According to ML-r²SCAN+rVV10, the (10-1) surface of YSc2In3Se6 in C2/m has a surface energy γ of 0.43 J m⁻².

At the ML-r²SCAN, from the Fermi surface level, ScZrC in F-43m shows an average unscreened plasma frequency of 3.17 eV.

According to ML-r2SCAN meta-GGA, LaPtCu in P-6m2 has a bulk modulus B of 99 GPa.

According to ML-r²SCAN with HSE06 band edges, 6H-SiC(000-1) contacted by La2Ni3 (remark: this method failed a lab check) has an n-type barrier height of 1.29 eV.

According to ML-r2SCAN meta-GGA, neutral Va_Sn in ordered Sn0.25Si0.75 in P-4m2 (tin chemical potential at its upper limit) has a formation energy of 3.32 eV.

According to an ML model of a learned potential, amorphous Ge38Si2Te48Se12 has a mass per unit volume of 5.09 g cm⁻³.

At the ML-r²SCAN+U level, K2CrCl3F in Immm (at a temperature of 300 K) shows a k_L (no isotope scattering) of 1.02 W/m·K.

According to ML-r²SCAN with hybrid band edges, a film of a-Ge0.8Zr0.2O2 on single-layer MoTe2 (remark: a learned potential made the glass; this method failed a lab check) has an electron barrier height of 0.43 eV.

According to an ML model of a learned potential, amorphous Al59As23Ta14Mg4 oxide has a mass per unit volume of 4.01 g cm⁻³.

According to an ML model of a dielectric-dependent hybrid + SOC, β-Al0.5In0.25Ga1.25O3/β-Al0.75Ga1.25O3 on β-Al0.5In0.5GaO3(−201) (remark: this method failed a lab check) has a conduction band discontinuity ΔE_c (positive if higher in β-Al0.75Ga1.25O3) of 0.22 eV.

At the ML-r²SCAN+U level, RuS2 in P42/mnm shows a bulk modulus B of 170 GPa.

At the ML-r²SCAN+rVV10 with HSE06 band edges level, the interface between Tl(0001) and LiTaO3(11−20) shows an n-type barrier height of 0.88 eV.

According to ML-r2SCAN meta-GGA, amorphous Co74B17W9 (remark: a learned potential made the glass; the modulus is about 15% above a fully relaxed glass's) has a Young's modulus of 185 GPa.

According to ML-r2SCAN meta-GGA, amorphous Co0.62W0.13B0.25 alloy (remark: a learned potential made the glass) has a density (d) of 10.45 g cm⁻³.

At the ML-r2SCAN meta-GGA level, Sr2HfGaS5 in Cmc21 shows a formation energy of -1.82 eV atom⁻¹.

At the ML-r2SCAN meta-GGA level, Sr4Hf3Sn6SbSe14 in P-3m1 shows a shear modulus μ of 22.9 GPa.

At the ML-r²SCAN+rVV10 level, the (010) face of Y3SnS2 in Immm shows a work function φ of 3.11 eV.

At the ML-r²SCAN with hybrid band edges level, a film of a-Al0.8Ba0.2O1.4 on Ge7Sn (remark: a learned potential made the glass; this method failed a lab check) shows an electron barrier height of 3.18 eV.

According to ML-r²SCAN+rVV10, CaAl2Sb4I8 in P-3m1 has a shear modulus μ of 7.9 GPa.

According to ML-r²SCAN with hybrid band edges, a film of a-Ti0.7Si0.3O2 on Si (remark: a learned potential made the glass; this method failed a lab check) has an electron barrier height of 0.53 eV.

According to ML-r2SCAN meta-GGA, the (10-1) face of MgBeSiO4 in Pc has a VBM depth below vacuum of 6.96 eV.

At the ML-HSE06 hybrid DFT level, the (100) face of Li3PSe4 in P-43m (from the bulk band edges) shows a VBM depth below vacuum of 6.01 eV.

According to ML-r²SCAN with HSE06's shift, a-As0.4Sb0.18Se0.42 (remark: a learned potential made the glass; this method failed a lab check) has a predicted optical band gap (Tauc) of 1.14 eV.

At the ML-r2SCAN meta-GGA level, β-Ga2O3(100) contacted by ScP shows a specific interfacial energy of -2.14 J m⁻².